Estimated by a model fitted to DFT

Br at the O position adjacent to N at the O position in monoclinic hafnia in P21/c, no. 14 was studied in surrogate HSE06 (remark: shallow levels aren't counted), where its transition level above valence band (+2/0) equals 1.83 eV.